Estimated by a model fitted to DFT

formula & symmetry & system & theory & migration barrier [eV] \\
\hline
α-quartz O2Si & - & Cu hopping between interstitial positions, +2 charge state & ML-predicted r²SCAN & 0.12 \\
CdTe & F-43m & Si migration by the interstitial mechanism, zinc-blende, charge +2 & ML-predicted r²SCAN & 0.69 \\
ZnO & P63mc & Ba migration by the vacancy mechanism, wurtzite, on Zn's site, paired with a vacancy of Zn, charge -2 & ML-r²SCAN & 1.6 \\
zinc-blende SZn & - & vacancy-mediated Hf diffusion on the Zn sublattice, -1 charge state & ML-r²SCAN & 1.61 \\
rhombohedral LiO3Ta & - & Be hopping between interstitial positions, +2 charge state & ML-predicted r²SCAN & 1.1 \\
3C-CSi & - & F hopping between interstitial positions, +1 charge state & estimated HSE & 2.72 \\
GeO2 & P42/mnm & Be migration by the vacancy mechanism, rutile, on Ge's site, paired with a vacancy of Ge, charge -6 & ML-estimated r²SCAN & 2.22 \\
La2O3 & P-3m1 & P migration by the interstitial mechanism, hexagonal, charge +3 & surrogate r²SCAN & 1.92 \\
bixbyite O3Sc2 & - & Sb hopping between interstitial positions, +1 charge state & ML-estimated HSE & 1.26 \\
BeO & P63mc & Sr migration by the vacancy mechanism, wurtzite, on Be's site, paired with a vacancy of Be, charge -2 & ML-predicted r²SCAN & 2.52 \\
AlN & - & vacancy-mediated P diffusion on the Al sublattice, -1 charge state & estimated HSE & 3.38 \\
Y2O3 & Ia-3 & Ni migration by the vacancy mechanism, bixbyite, on Y's site, paired with a vacancy of Y, charge -4 & ML-predicted r²SCAN & 2.22 \\
InP & - & Ba hopping between interstitial positions, +2 charge state & ML-HSE & 1.44 \\
rhombohedral AlLaO3 & - & Ta hopping between interstitial positions, +1 charge state & estimated r²SCAN & 1.56 \\
orthorhombic F3Y & - & B hopping between interstitial positions, +3 charge state & ML-HSE & 1.1 \\
bulk 2H-MoS2 & - & Sb hopping between interstitial positions, -1 charge state & ML-predicted r²SCAN & 1.01 \\